Estimates, from a fitted model

# ML-estimated total thermal conductivity [W m⁻¹ K⁻¹]; ML-estimated bulk modulus B [GPa]; ML-estimated Debye temperature [K]; ML-estimated linear thermal expansion coefficient [ppm/K]; ML-estimated highest phonon frequency [THz]
Ba₀.₉Ge₀.₁S, 1.24 46.3 239 14 7.8
Ta₂Mo₁.₇Te₀.₃O₁₁, 3.53 46.9 300 5.6 31
Pr2ScTaO7, 1.33 153 446 8 25
Tb₀.₉₂Ho₀.₀₈B₄, 37.8 181 738 6.7 36
P₂NiS₆, 5.1 23.5 240 16 18
Ga₂Rh, 21.9 144 356 13 7.9
TlAlTe₂, 0.61 23.0 153 14 10
W₂N, 28.5 382 405 6.2 17
NaGd(WSe₄)₂, 1.16 36.8 170 15 9.5
CeNiP3, 3.29 117 395 11 12
YSbSe₂O, 1.65 60 221 15 14
Rb₂SiCdS₄, 0.79 23.7 195 25 17
Ba2GdVO6, 2.39 104 355 8 24
CsAgI₂, 0.262 13.6 98.9 33 3.6
SiAg₂TeO₆, 1.93 93 322 11 28
TbInSe2S, 1.21 52 209 11 9.1